Estimates, from a fitted model

Each compound, then its ML-estimated shear sound velocity [m/s]
K<sub>0.4</sub>Ba<sub>0.6</sub>As<sub>2</sub>Ru<sub>2</sub>, 2301
hexagonal Ca<sub>2</sub>ZnSb<sub>2</sub> (P6<sub>3</sub>/mmc), 2359
Al3Mg, 3337
MgB<sub>2</sub>MoC<sub>3</sub>, 5740